According to ML-r2SCAN meta-GGA, neutral Va_O in polar orthorhombic zirconia (O-rich) has a formation energy of 6.4 eV.